# Machine-learning estimates for possibly hypothetical materials

an ML model of a dielectric-dependent hybrid + SOC predicts that the K0.5Ag0.5NbO3/LaGaO3 heterojunction, pseudomorphic on LaScO3(001) (remark: this method failed a lab check) has a CBO (LaGaO3 relative to K0.5Ag0.5NbO3) of 2.26 eV. an ML model of a dielectric-dependent hybrid + SOC gives the β-AlGaO3/β-Ga2O3 heterojunction, pseudomorphic on β-Al0.5In0.25Ga1.25O3(010) (remark: this method failed a lab check) a CBO (β-Ga2O3 relative to β-AlGaO3) of -1.06 eV. an ML model of a dielectric-dependent hybrid + SOC predicts that the KTa0.5Sb0.5O3/PbSnO3 heterojunction, pseudomorphic on K0.5Na0.5TaO3(001) (remark: this method failed a lab check) has a CBO (PbSnO3 relative to KTa0.5Sb0.5O3) of -1.03 eV. an ML model of a dielectric-dependent hybrid + SOC predicts that the β-Al1.25In0.25Ga0.5O3/β-(Al0.75In0.25)2O3 heterojunction, pseudomorphic on β-AlGaO3(001) (remark: this method failed a lab check) has a CBO (β-Al1.5In0.5O3 relative to β-Al1.25In0.25Ga0.5O3) of 0.10 eV. an ML model of a dielectric-dependent hybrid + SOC predicts that the NaTa0.25Sb0.75O3/LaAl0.75Y0.25O3 heterojunction, pseudomorphic on SrSn0.5Ti0.5O3(001) (remark: this method failed a lab check) has a CBO (LaAl0.75Y0.25O3 relative to NaTa0.25Sb0.75O3) of 2.82 eV. an ML model of a dielectric-dependent hybrid + SOC predicts that Ca0.5Pb0.5HfO3/SrZr0.75Hf0.25O3 on KTa0.5Nb0.5O3(001) (remark: this method failed a lab check) has a CBO (SrZr0.75Hf0.25O3 relative to Ca0.5Pb0.5HfO3) of 0.10 eV. an ML model of a dielectric-dependent hybrid + SOC gives the PbZr0.25Ge0.75O3/KTaO3 heterojunction, pseudomorphic on SrTiO3(001) (remark: this method failed a lab check) a CBO (KTaO3 relative to PbZr0.25Ge0.75O3) of -0.26 eV. an ML model of a dielectric-dependent hybrid + SOC predicts that the BiScO3/CaSnO3 heterojunction, pseudomorphic on Ba0.5Ca0.5Ti0.25Sn0.75O3(001) (remark: this method failed a lab check) has a CBO (CaSnO3 relative to BiScO3) of -0.31 eV.